ML-r²SCAN+rVV10 gives PdSnSe2 in P2_1/c an electron effective mass along c of 0.38 m_0. ML-r²SCAN+rVV10 predicts that Ca2SeBr6 in P-31m has an electron effective mass along c of 2.52 m_0. ML-r2SCAN meta-GGA predicts that Na2SrSn3PbF20 in P-1 has an electron effective mass along c of 1.05 m_0. ML-r²SCAN+U predicts that CoTa2O6 in Pbcn has an electron effective mass along c of 3.0 m_0. ML-r²SCAN+U predicts that Cs2TlGaO4 in I-4 has an electron effective mass along c of 0.48 m_0. ML-r²SCAN+U predicts that Li7Mn3CrPO4F19 in Pna21 has an electron effective mass along c of 12.6 m_0. ML-r²SCAN+U predicts that TlGaPaCl6 in P-31c has an electron effective mass along c of 30 m_0. ML-r2SCAN meta-GGA gives Tm2CrO4 in Pca2_1 an electron effective mass along c of 1.78 m_0. ML-r2SCAN meta-GGA predicts that NaFeMoS3 in Ibam has an electron effective mass along c of 2.54 m_0. ML-r²SCAN+U gives Ba30TiCrO32 in P2 an electron effective mass along c of 1.00 m_0. ML-r²SCAN+rVV10 predicts that LiCuNpSe3 in Cmcm has an electron effective mass along c of 4.2 m_0. ML-r2SCAN meta-GGA predicts that Ca2La2O5 in Cmce has an electron effective mass along c of 1.40 m_0.